Neural-network predictions (not simulated directly).

With ML-HSE06+D3, we obtain for orthorhombic BiCrSe3 (Pnma) a predicted least direct gap of 1.31 eV.
With ML-r2SCAN+U, we obtain for tetragonal CaFe3O4 (P4/mmm) a predicted least direct gap of 1.79 eV.
Calculations on rhombohedral Pb3CdI8 (R-3m) with ML-HSE06 hybrid DFT yield a predicted least direct gap of 3.00 eV.
Calculations on monoclinic BaAg16Sc16Se16S15 (P2) with ML-HSEsol yield a predicted least direct gap of 1.75 eV.
With ML-r2SCAN meta-GGA, we obtain for monoclinic Na2PdTeO6 (C2/c) a predicted least direct gap of 2.05 eV.
With ML-r2SCAN+rVV10, we obtain for monoclinic RbPbPSe4 (P2_1/m) a predicted least direct gap of 1.83 eV.
With ML-r2SCAN+U, we obtain for monoclinic Ge5Cr2F12 (C2/m) a predicted least direct gap of 2.10 eV.
With ML-HSE06 hybrid DFT, we obtain for C18H20Cl4S4 (P1) a predicted least direct gap of 3.35 eV.
Calculations on hexagonal NaFeAlH6 (P6_3) with ML-r2SCAN meta-GGA yield a predicted least direct gap of 2.02 eV.
Calculations on orthorhombic palladium(IV) fluoride (Cmmm) with ML-HSE06 hybrid DFT yield a predicted least direct gap of 2.67 eV.
Calculations on triclinic RbIn2TiBr6 (P-1) with ML-r2SCAN+U+rVV10 yield a predicted least direct gap of 1.66 eV.
With ML-GW (G0W0@r2SCAN), we obtain for YLu3Al4W4O24 (P21) a predicted least direct gap of 5.27 eV.
With ML-HSE06 hybrid DFT, we obtain for orthorhombic InGeSiAs (I2_12_12_1) a predicted least direct gap of 0.95 eV.
Calculations on NaNdO2 (R-3m) with ML-GW (G0W0@r2SCAN) (remark: 4f levels left out) yield a predicted least direct gap of 6.32 eV.
With ML-vdW-DF-cx, we obtain for orthorhombic Ba3GaSe4Cl (Pnma) a predicted least direct gap of 2.51 eV.
Calculations on tetragonal Tl2CuSbSe4 (I-42m) with ML-HSE06 hybrid DFT yield a predicted least direct gap of 0.93 eV.
Calculations on orthorhombic In4AlAs5 (Pna2_1) with ML-r2SCAN+rVV10 yield a predicted least direct gap of 0.56 eV.
With ML-HSE06 hybrid DFT, we obtain for monoclinic TaVO3F4 (Cc) a predicted least direct gap of 4.38 eV.
Calculations on triclinic PdV4O8 (P-1) with ML-HSE06 hybrid DFT yield a predicted least direct gap of 1.28 eV.
With ML-r2SCAN meta-GGA, we obtain for rhombohedral SrMg2MoO6 (R-3) a predicted least direct gap of 3.06 eV.
Calculations on monoclinic Ba2Ge2CuMgF14 (C2/c) with ML-HSE06 hybrid DFT yield a predicted least direct gap of 3.36 eV.
With ML-HSE06 hybrid DFT, we obtain for rhombohedral Li3In2AlSe6 (R-3m) a predicted least direct gap of 1.91 eV.
With ML-HSE06 hybrid DFT, we obtain for monoclinic Fr6Cs3C3Cl14F7 (Cm) a predicted least direct gap of 5.39 eV.
Calculations on hexagonal NaScGeO4 (P6_3/mcm) with ML-DFT-LDA yield a predicted least direct gap of 3.56 eV.
With ML-HSE06 hybrid DFT, we obtain for MnIn2W2Se5S4 (Pc) a predicted least direct gap of 1.01 eV.
With ML-HSE06 hybrid DFT, we obtain for tetragonal PbSiO4 (I-4) a predicted least direct gap of 3.78 eV.
With ML-r2SCAN+rVV10, we obtain for triclinic Pb28H34N4O4 (P-1) a predicted least direct gap of 1.34 eV.
With ML-r2SCAN+U, we obtain for triclinic MgGa2VO6 (P1) a predicted least direct gap of 1.48 eV.
With ML-r2SCAN+rVV10, we obtain for hexagonal BiGa3P4 (P6_3mc) a predicted least direct gap of 0.76 eV.
Calculations on monoclinic Mn9MoPb4Br30 (Cm) with ML-r2SCAN+U+rVV10 yield a predicted least direct gap of 2.14 eV.
With ML-HSE06 hybrid DFT, we obtain for monoclinic LaBiGe2O7 (P2_1/c) a predicted least direct gap of 4.83 eV.
With ML-r2SCAN meta-GGA, we obtain for tetragonal LaCu2InO2Se2 (P4mm) a predicted least direct gap of 0.36 eV.